Within ML-r²SCAN+D3, glassy As19Ga30Sb21Se30 (remark: a learned potential made the glass) is found to have an energy of formation per atom of -0.27 eV/atom. glassy Si0.77Al0.19Sc0.04OxNy (N/(N+O) = 0.4) was studied in ML-r2SCAN (remark: a learned potential made the glass), where its energy of formation per atom equals -2.15 eV/atom. Within ML-r2SCAN, glassy Al0.59Si0.41OxNy (N/(N+O) = 0.05) (remark: a learned potential made the glass) is found to have an energy of formation per atom of -2.91 eV/atom. Within ML-r2SCAN, amorphous Si48Ta37Y15 oxynitride with 33% N (remark: a learned potential made the glass) is found to have an energy of formation per atom of -2.35 eV/atom. amorphous Mg58Si42 oxynitride with 5% N was studied in ML-r2SCAN (remark: a learned potential made the glass), where its energy of formation per atom equals -2.82 eV/atom. Within ML-r²SCAN+D3, glassy As22S7Sb21Se26Te24 (remark: a learned potential made the glass) is found to have an energy of formation per atom of -0.03 eV/atom. Within ML-r2SCAN, glassy Y0.4Ta0.33Si0.27OxNy (N/(N+O) = 0.4) (remark: a learned potential made the glass) is found to have an energy of formation per atom of -2.47 eV/atom. Within ML-r²SCAN+D3, glassy Ge17Sb28Se38Si17 (remark: a learned potential made the glass) is found to have an energy of formation per atom of -0.09 eV/atom.